# Learned estimates of DFT results for possibly hypothetical materials (not first-principles results)

* triclinic AlHfF7 (P-1, triclinic), Al/Hf site exchange, charge: 0: ML-r2SCAN+rVV10 energy to exchange two nearby atoms 2.16 eV
* cubic PdAsS(100) slab (P213, cubic): an ML model of the study of adsorption in HSE06 (starting from r2SCAN's structures) adsorption energy of O by HSE06 1.63 eV
* orthorhombic YLa2 (Imma, orthorhombic): ML-r2SCAN, quasi-harmonic to first order mean linear thermal expansion at 300 K by r2SCAN 11.0 10⁻⁶/K
* Ti(10-11)/monolayer h-BN contact: ML-r2SCAN+rVV10 with HSE06 band edges (remark: this method failed a lab check) electron barrier 1.94 eV
* Al0.5625Ga0.4375As0.4375Sb0.5625/Mg0.1875Zn0.8125Te heterostructure (substrate: GaSb(001)): ML-HSE06 + SOC (remark: this method failed a lab check) electron barrier from the first layer into the second 0.42 eV
* NiGaCe2O6 (P21/c): ML-hybrid DFT (HSE06) energy of formation -2.73 eV/atom
* monoclinic SrBAsO5(10-2) slab (P21/c, monoclinic): ML-DFT (r2SCAN) ionization energy 6.73 eV
* tetragonal Ta3VCoGe3Rh8(112) slab (P4/nmm, tetragonal): ML-r2SCAN+rVV10 surface energy 2.36 J/m2
* In0.8125Al0.1875As/Al0.6875Ga0.3125Sb on InP(001): ML-HSE06 + SOC (remark: this method failed a lab check) electron barrier from the first layer into the second 0.81 eV
* VTe2/monolayer HfSe2 contact: ML-r2SCAN+rVV10 with HSE06 band edges (remark: this method failed a lab check) electron barrier 0.27 eV
* Be2AlGeSiN5 (Cc), Bi on Si's site: an ML model of the study of a defect (r2SCAN, against HSE06's band edges, with one trapped carrier's self-interaction removed) (remark: further charges may be stable) defect's formation energy in mid-gap, under the growth that favours it 5.74 eV
* tetragonal Be24C9N4 (I4/mmm, tetragonal): ML-DFT (r2SCAN) bulk modulus 203 GPa
* ZnTe0.9375S0.0625/Cd0.9375Zn0.0625Se heterostructure (substrate: CdSe0.6875Te0.3125(001)): ML-HSE06 + SOC (remark: this method failed a lab check) electron barrier from the first layer into the second -1.14 eV
* triclinic La17Y2Sn6WO39 (P1, triclinic): ML-DFT (r2SCAN) (remark: without LO-TO splitting) top optical phonon 648 cm-1
* Al0.39Ta0.33La0.28O1.83 glass: an ML model of a learned potential density 5.97 g/cm³
* HfZn2 contact to Si(111): ML-DFT (r2SCAN) interface energy 0.46 J/m²